Within ML-DD-r²SCANH with spin-orbit coupling, Ba9Zr7Ga2O26 [P21/c] is found to have a predicted band gap of 5.9 eV.

Within ML-DFT-HSE06, Co3Sr5F19 [Cm] is found to have a predicted band gap of 4.0 eV.

Within ML-DFT-HSE06, FeNaCs2O3 [Cmme] is found to have a predicted band gap of 4.1 eV.

SnY6Sb2 [P-62m] was studied in ML-DFT-HSE06, where its predicted band gap equals 0.0 eV.